Estimates from a network trained on simulations for materials that may not exist

[ML-r²SCAN] monoclinic C6H2NF5 in Cc, monoclinic: high-frequency polarizability α_∞ = 12 Å³ per formula unit
[ML-r²SCAN] rhombohedral Ba3AgSbO6 in R-3c, rhombohedral: high-frequency polarizability α_∞ = 22 Å³ per formula unit
[ML-r2SCAN+U and HSE06] monoclinic FeV(As2O7)2 in Pm, monoclinic: high-frequency polarizability α_∞ = 30 Å³ per formula unit
[ML-r2SCAN+U and HSE06] orthorhombic Sc3CoO6 in Cmc21, orthorhombic: high-frequency polarizability α_∞ = 14 Å³ per formula unit
[ML-r2SCAN+U+rVV10 and HSE06] orthorhombic TlRu2O2Cl7 in Pmmn, orthorhombic: high-frequency polarizability α_∞ = 37 Å³ per formula unit
[ML-r²SCAN] monoclinic Y3ONS2 in C2/m, monoclinic: high-frequency polarizability α_∞ = 19 Å³ per formula unit
[ML-HSE] triclinic MnAl2SeTe3 in P1, triclinic: high-frequency polarizability α_∞ = 32 Å³ per formula unit
[ML-HSE] tetragonal Ag2CdSiSe4 in I-42m, tetragonal: high-frequency polarizability α_∞ = 32 Å³ per formula unit
[ML-HSE] monoclinic RbSbO2 in C2/c, monoclinic: high-frequency polarizability α_∞ = 9 Å³ per formula unit
[ML-r2SCAN and r2SCAN+rVV10] orthorhombic Cs3AlSb2 in Ibam, orthorhombic: high-frequency polarizability α_∞ = 41 Å³ per formula unit
[ML-r²SCAN] monoclinic Sr2Si3O8 in C2/m, monoclinic: high-frequency polarizability α_∞ = 15 Å³ per formula unit
[ML-HSE] triclinic C15H13ClN4O in P-1, triclinic: high-frequency polarizability α_∞ = 30 Å³ per formula unit
[ML-r²SCAN] orthorhombic Ga4Po3TeF20 in Pnma, orthorhombic: high-frequency polarizability α_∞ = 35 Å³ per formula unit
[ML-HSE] KMn(CO3)2 in P-1: high-frequency polarizability α_∞ = 11 Å³ per formula unit
[ML-HSE] rhombohedral MnRuF6 in R-3, rhombohedral: high-frequency polarizability α_∞ = 9 Å³ per formula unit
[ML-r²SCAN] monoclinic La2HfO5 in C2/c, monoclinic: high-frequency polarizability α_∞ = 15 Å³ per formula unit